Machine-learning estimates, not calculations

Calculations on a complex of Ge at an Al site and Si in place of one O atom in α-Al2O3 with ML-estimated HSE06 yield a binding energy of the pair in charge state -3 of 0.89 eV. Calculations on Be occupying one Si site immediately neighbouring substitutional P on the Si site in c-Si with ML-estimated HSE06 yield a binding energy (positive if they attract) (Be_Si(-2) + P_Si(+1) → Be_Si–P_Si(-1)) of 1.13 eV. With estimated HSE06, we obtain for C at an interstitial site next to the N-on-Ge substitution in diamond-cubic Ge in Fd-3m a complex binding energy for total charge -1 of 2.57 eV. Calculations on Ti on Hf's site next to interstitial Ni in HfO2 in Pca21 with ML-HSE06 yield a binding energy (positive if they attract) (Ti_Hf(0) + Ni_i(+3) → Ti_Hf–Ni_i(+3)) of 0.56 eV. With ML-estimated HSE06, we obtain for a complex of a carbon atom occupying a nitrogen site and scandium on the boron site in cubic BN a binding energy when E_F lies at mid-gap of -0.61 eV. With ML-estimated HSE06, we obtain for a Cl_i interstitial beside Ti replacing a Si atom in 4H-SiC a binding energy of the -1 complex of 0.87 eV. With ML-estimated HSE06, we obtain for a nearest-neighbor pair of substitutional tantalum on the zirconium sublattice and aluminum replacing a zirconium atom in baddeleyite (ZrO2) a defect-pair binding energy for Al_Zr(0) + Ta_Zr(+1) → Al_Zr–Ta_Zr(+1) of 0.14 eV.